{"compound": "ScHf4S8", "space_group": "R-3m", "method": "ML-r²SCAN", "ρλ [×10⁻¹⁶ Ω m²]": 21.1}